Values estimated by a neural network for known or invented materials (not calculations).

Q: What does ML-r2SCAN+SOC give for CaHfSe3 (Pnma, orthorhombic)?
A: The spin-orbit-induced spin splitting in the valence band is 0.0 meV.